Machine-learning estimates, not calculations

ML-HSE06 run on α-Al2O3 [R-3c], substitutional N on the O sublattice paired with interstitial K finished: equilibrium binding energy at the conduction band's bottom = 0.13 eV
ML-estimated HSE06 run on Hf0.5Zr0.5O2 in hafnia's polar orthorhombic form, with Hf and Zr in alternate (001) planes, substitutional Ga on the Hf site directly beside interstitial O finished: binding energy at E_F = the host's own trapped hole's level = 0.74 eV
surrogate HSE06 run on fluorite CaF2, Si occupying one F site adjacent to a single La atom replacing Ca finished: association energy for La_Ca(+1) + Si_F(+5) → La_Ca–Si_F(+6) = -1.68 eV
estimated HSE06 run on zinc-blende GaAs [F-43m], tin substituting for gallium paired with an extra, interstitial beryllium atom finished: binding energy (positive if they attract) (Sn_Ga(+1) + Be_i(0) → Sn_Ga–Be_i(+1)) = 0.22 eV
surrogate HSE06 run on hafnon, HfSiO4, first-neighbour pair formed by substitutional Na on the Hf site and a vacancy on the Hf sublattice finished: binding energy evaluated at the conduction band's bottom = -2.55 eV
ML-estimated HSE06 run on monoclinic HfO2, Ba_Hf-Co_i complex finished: binding energy associated with Ba_Hf(-1) + Co_i(+2) → Ba_Hf–Co_i(+1) = 1.65 eV
surrogate HSE06 run on zinc-blende SiC, substitutional F on the C sublattice beside C replacing a Si atom finished: energy lowering upon pairing, C_Si(0) + F_C(+1) → C_Si–F_C(+1) = 1.68 eV
ML-predicted HSE06 run on β-Ga2O3, C on O's site next to interstitial Cu finished: binding energy for all-neutral constituents = 1.61 eV
ML-HSE06 run on quartz (SiO2) [P3221], Fe substituting for Si next to S at an O site finished: charge-conserving binding energy for Fe_Si(-1) + S_O(0) → Fe_Si–S_O(-1) = 0.51 eV
surrogate HSE06 run on wurtzite AlN, Sc on Al's site next to Zr on Al's site finished: fixed-charge binding energy for Sc_Al(0) + Zr_Al(+1) → Sc_Al–Zr_Al(+1) = 0.01 eV
ML-HSE06 run on bixbyite In2O3 [Ia-3], complex of Ca occupying one In site and Se substituting for O at nearest-neighbour separation finished: complex binding energy with E_F at the host's own trapped hole's level = 2.4 eV
estimated HSE06 run on cuprite Cu2O, In at a Cu site paired with a vacancy on the Cu site finished: complex binding energy for total charge -1 = 0.2 eV
ML-HSE06 run on wurtzite ZnO, In substituting for Zn in the first coordination shell of the Se-on-O substitution finished: binding energy (positive if they attract) (In_Zn(+1) + Se_O(0) → In_Zn–Se_O(+1)) = -0.08 eV
ML-predicted HSE06 run on germanium, complex of Sb on the Ge site and interstitial Cl finished: fixed-charge binding energy for Sb_Ge(+1) + Cl_i(0) → Sb_Ge–Cl_i(+1) = 0 eV
ML-predicted HSE06 run on wurtzite GaN [P63mc], P at a Ga site paired with a Mn interstitial finished: binding energy (positive if they attract) (P_Ga(0) + Mn_i(0) → P_Ga–Mn_i(0)) = 1.46 eV
estimated HSE06 run on litharge-type SnO, substitutional Ta on the Sn site directly beside W occupying one Sn site finished: binding energy (positive if they attract) (Ta_Sn(+1) + W_Sn(0) → Ta_Sn–W_Sn(+1)) = 0.14 eV